Values estimated by a neural network for materials that may not exist (not first-principles results):

Mo$_5$Si$_{22}$ (Fdd2) / ML-DFT (r2SCAN) / predicted VBM–CBM gap: 0.00 eV
Mn$_2$Cr$_4$Si$_3$C$_3$ (C2/c) / ML-DFT (r2SCAN) / predicted VBM–CBM gap: 0.00 eV
BiTa$_3$S$_9$ (Pnma) / ML-DFT (r2SCAN) / predicted VBM–CBM gap: 0.67 eV
AgAlTi$_2$O$_6$ (P2$_1$/m) / ML-DFT (r2SCAN) / predicted VBM–CBM gap: 2.25 eV